tetragonal NbO₄Y (space group I4₁/a), Zr atom occupying an Y lattice site (ZrY) / ML-r²SCAN with HSE06 band edges (remark: further charges may be stable) / transition level above valence band (+1/0): 4.43 eV